Estimates, from a fitted model

# ML-estimated modulus of compression [gigapascals]; ML-estimated Debye temperature [kelvin]; ML-estimated volume per atom [Å³]
ZrAsS | 114 387 18.64
La2B5 | 127 548 13.93
Br0.9Cl0.1 (Cmce) | 8.1 117 32.8
CuCa4O6 | 113 490 12.83
K2BaCr2O8 | 41.9 302 15.71
MnFeZr | 138 388 15.10
BGe4 | 88 387 17.97
AuSCl | 20.1 130 24.2
ZnPbO3 | 155 313 12.30
ZnFe1.85Ca0.15O4 | 174 545 10.72
CaYbSi4N7 | 181 693 11.22
Dy2Zr2S7O28 | 51 395 13.41
TaYBa2S6 | 70 264 25.0
KTa4N5 | 259 420 11.74
AlSmH6 | 60 512 9.18
Rh2W | 304 423 14.20
Co0.8Ti0.2N0.67 | 239 504 9.36
SbH5 | 5.2 174 15.26
Fe7LaO12 | 191 545 10.77
Eu2Y3Co3B8Ir8 | 198 320 13.80
PtTiO4 | 233 488 10.70
FeBr3O9 | 33.0 266 14.77
Au4Y | 124 187 18.71
Al4AsF9 | 58 498 12.87
AlO3Rh | 241 635 9.33
Ir2Lu2S7 | 105 265 18.57
K4TeBr6 | 13.4 142 34.3
S0.2Te0.8 (P3_121) | 19.6 155 31.2
Ir2Eu | 174 216 18.29
MgCuSm4 | 40.4 185 28.5
Bi2FeO4 | 55 239 15.49
RhGe2 | 151 340 15.90